Surrogate-model predictions

When As(i) carrying total charge +3 in ZnS (F-43m) (zinc-blende) is calculated with ML-HSE06, the rate-limiting migration barrier is 1.22 eV.